Learned estimates of DFT results for possibly hypothetical materials (not simulated directly):

When FeNi in contact with ZnO(10-10) is calculated with ML-r2SCAN, the interface energy is 2.51 J/m². When a Rh-on-Pd antisite defect in Na3PdRh3S8 (R-3m) is calculated with ML-DD-RSH-CAM (remark: further charges may be stable), the transition level above valence band (0/-1) is 0.83 eV. We ran ML-r2SCAN on HoSc4ZnNiRh3 (Cm) (remark: 4f levels left out) and found that its estimated band gap is 0.00 eV. We ran ML-r²SCAN+rVV10 on Cs2KTaMn2Po6 (I-42m) and found that its hole mass is 1.27 m_e. When Er3BiMgSe3 (Pm-3m) is calculated with ML-r²SCAN+rVV10, the bulk modulus is 73 GPa. When Si17C18 (R3) is calculated with ML-PBEsol, the shear modulus is 195 GPa. When CaAg2MoS4 (Pca21) is calculated with ML-r2SCAN, the estimated band gap is 0.51 eV. We ran ML-r2SCAN on Rb2KScH6 (Fm-3m) and found that its mean electron effective mass is 0.93 electron masses. We ran ML-r²SCAN+rVV10 on Ag0.38Ga0.31Te0.31 glass (remark: a learned potential made the glass) and found that its Young's modulus is 43.0 GPa. When TlMnF4 (C2/c) is calculated with ML-r²SCAN+U, the mean electron effective mass is 5.0 electron masses. We ran ML-r²SCAN with HSE06 band edges on Hf3Rh5 on GaN(10-10) (remark: this method failed a lab check) and found that its electron barrier is 0.86 eV. When Ni(001) on Sr-ended SrVO3(001) (cubic perovskite structure) is calculated with ML-r²SCAN+rVV10 (remark: this method failed a lab check), the work of separation is 1.36 J/m². We ran ML-r2SCAN on CaLa2YZn4C (P2/m) and found that its resistivity at 300 K is 105 μΩ cm. We ran ML-r²SCAN+rVV10 with HSE06 band edges on Sn on the Sb site in ordered GaSb0.25As0.75 (P-43m) (remark: further charges may be stable) and found that its transition level above valence band (0/-1) is 0.02 eV. When Hf2N2S(0001) grown on Sr3BiN(110) is calculated with ML-r²SCAN+rVV10 with HSE06 band edges, the valence offset (film less substrate) is -2.05 eV. When the (11-23) surface of Ra3Li2Cu2As2P2 (R-3) is calculated with an ML model of the study of adsorption in HSE06+D4 (starting from r²SCAN's structures), the adsorption energy of CO by HSE06+D4 is -0.91 eV. When the (311) face of Sr2AgAuZn (Cmmm) is calculated with ML-r2SCAN, the work function is 2.82 eV. When ScIn3 on Ge(110) is calculated with ML-r²SCAN with HSE06 band edges (remark: this method failed a lab check), the electron barrier is 0.45 eV. When monolayer BiOCl on NiAl(110) is calculated with ML-r²SCAN+rVV10, the unrelaxed work of separation is 0.25 J/m². We ran ML-r²SCANh on Sc16W15MoN48 (R3) and found that its formation energy is -1.08 eV per atom. When the Ti–Al exchange defect in Sr2AlTiS5 (Cmc2_1) (charge: 0) is calculated with ML-r²SCAN+rVV10, the energy to exchange two nearby atoms is 0.86 eV. When CaV(BO3)2 (P-1) is calculated with ML-r²SCAN+U, the mean electron effective mass is 4.9 electron masses. When C17H14O3S (P-1) is calculated with ML-r²SCAN+rVV10, the hole mass is 9.4 m_e. We ran ML-r2SCAN on Mg2CoAg7Ge3 (R3m) and found that its formation energy is 0.04 eV per atom. When the (001) surface of Ca2YCrCd2S8 (Imma) is calculated with an ML model of the study of adsorption in HSE06+D4 (starting from r²SCAN's structures), the adsorption energy of H by HSE06+D4 is -0.79 eV. We ran ML-r2SCAN on the (010) face of Mn2AlB2 (Cmmm) and found that its surface energy is 1.97 J/m². We ran ML-HSE06 on ScGaH6 (R-3m) and found that its estimated band gap is 1.75 eV. We ran ML-r²SCAN, quasi-harmonic to first order on LiMg3VAs2O11 (Pm) and found that its mean linear thermal expansion at 300 K by r2SCAN is 9.7 10⁻⁶/K. When CaCrO4(110) grown on YN(100) is calculated with ML-r²SCAN+rVV10 with HSE06 band edges, the valence offset (film less substrate) is -3.05 eV. We ran ML-r²SCAN with HSE06 band edges on an As-site vacancy in skutterudite IrAs3 (remark: further charges may be stable) and found that its transition level above valence band (0/-1) is 0.00 eV. When CdInSiAs3 (C222_1) is calculated with ML-GW (G0W0 from r²SCAN), the estimated band gap is 1.15 eV. We ran ML-r2SCAN on the Ba–In exchange defect in BaIn (R-3m) (charge: 0) and found that its energy to exchange two nearby atoms is 2.05 eV.